yttrium oxytungstate [C2/c] by ML-hybrid DFT (HSE06) -> E_form -3.13 eV/atom
PtY8As3Se4 [R-3m] by ML-DFT (r2SCAN) -> E_form -1.88 eV/atom
Y6Sb3PSe2 [C2/m] by ML-r2SCAN+rVV10 -> E_form -1.72 eV/atom
AgAu6Zn6 intermetallic [P6/mmm] by ML-DFT (r2SCAN) -> E_form -0.16 eV/atom
K2Co3V2O10H2 [C2/m] by ML-r2SCAN+U -> E_form -1.89 eV/atom
Mg2Ag6In [P42/mnm] by ML-DFT (r2SCAN) -> E_form -0.11 eV/atom
ZrNi3O5 (zirconium nickel oxide) [P3121] by ML-r2SCAN+U -> E_form -1.98 eV/atom
Pt5In3 intermetallic [R3m] by ML-DFT (r2SCAN) -> E_form -0.49 eV/atom
Ba3Lu2Cr2As2O5 [I4/mmm] by ML-DFT (r2SCAN) -> E_form -2.51 eV/atom
Ti2V3O12 [Pbcn] by ML-DFT (r2SCAN) -> E_form -2.68 eV/atom
Ba5Bi2P [C2/c] by ML-r2SCAN+rVV10 -> E_form -1.15 eV/atom
ErAgTe2 (erbium silver telluride) [P-421m] by ML-r2SCAN+rVV10 -> E_form -1.06 eV/atom